ML estimates for known or invented materials (not first-principles results):

ML-r²SCAN with HSE06 band edges run on film of YAs on GaN(000-1) (remark: this method failed a lab check) finished: electron barrier height = 0.73 eV
ML-r²SCAN with HSE06 band edges run on film of CaMg2 on Ga2AsP(001) (remark: this method failed a lab check) finished: electron barrier height = 0.70 eV
ML-r²SCAN with HSE06 band edges run on film of Mg2Er on ZnO(0001) (remark: this method failed a lab check; 4f levels left out) finished: electron barrier height = -0.13 eV
ML-r²SCAN with HSE06 band edges run on film of V3Pd on H-terminated diamond(100) (remark: this method failed a lab check) finished: electron barrier height = 4.60 eV
ML-r²SCAN with HSE06 band edges run on Ti4P3 on AlGaAs2(001) (remark: this method failed a lab check) finished: electron barrier height = 0.92 eV
ML-r²SCAN with HSE06 band edges run on WP2 on AlAs(110) (remark: this method failed a lab check) finished: electron barrier height = 0.85 eV
ML-r²SCAN with HSE06 band edges run on film of α-FeSi2 on GaN(10-10) (remark: this method failed a lab check) finished: electron barrier height = 0.68 eV
ML-r²SCAN with HSE06 band edges run on film of NiAs on 6H-SiC(0001) (remark: this method failed a lab check) finished: electron barrier height = 0.92 eV
ML-r²SCAN with HSE06 band edges run on film of TiB on Cd2SeTe(001) (remark: this method failed a lab check) finished: electron barrier height = -0.03 eV
ML-r²SCAN with HSE06 band edges run on film of YPd3 on AlGaAs2(001) (remark: this method failed a lab check) finished: electron barrier height = 0.88 eV
ML-r²SCAN with HSE06 band edges run on film of MoIr3 on AlN(10-10) (remark: this method failed a lab check) finished: electron barrier height = 3.06 eV
ML-r²SCAN with HSE06 band edges run on Rh2Si on GaN(0001) (remark: this method failed a lab check) finished: electron barrier height = 1.22 eV
ML-r²SCAN with HSE06 band edges run on film of HfW2 on O-terminated diamond(110) (remark: this method failed a lab check) finished: electron barrier height = 3.29 eV
ML-r²SCAN with HSE06 band edges run on film of PdZn on AlGaSb2(110) (remark: this method failed a lab check) finished: electron barrier height = 0.42 eV
ML-r²SCAN with HSE06 band edges run on film of Ti3Pd5 on 4H-SiC(000-1) (remark: this method failed a lab check) finished: electron barrier height = 1.39 eV
ML-r²SCAN with HSE06 band edges run on YIn3 on Si(001) (remark: this method failed a lab check) finished: electron barrier height = 0.16 eV
ML-r²SCAN with HSE06 band edges run on film of ScNi2 on SiGe(110) (remark: this method failed a lab check) finished: electron barrier height = 0.54 eV
ML-r²SCAN with HSE06 band edges run on film of ScH2 on CdTe(001) (remark: this method failed a lab check) finished: electron barrier height = 0.17 eV
ML-r²SCAN with HSE06 band edges run on RhSi on GaAs(110) (remark: this method failed a lab check) finished: electron barrier height = 0.67 eV
ML-r²SCAN with HSE06 band edges run on film of Pt2Ga3 on Ga2AsSb(001) (remark: this method failed a lab check) finished: electron barrier height = 0.19 eV
ML-r²SCAN with HSE06 band edges run on film of RhBi2 on Ga2AsSb(110) (remark: this method failed a lab check) finished: electron barrier height = 0.23 eV
ML-r²SCAN with HSE06 band edges run on film of NiSn2 on Ge(110) (remark: this method failed a lab check) finished: electron barrier height = 0.64 eV
ML-r²SCAN with HSE06 band edges run on film of Ir2Si on InAlAs2(001) (remark: this method failed a lab check) finished: electron barrier height = 0.62 eV
ML-r²SCAN with HSE06 band edges run on film of Pd2Ga on GaN(0001) (remark: this method failed a lab check) finished: electron barrier height = 1.10 eV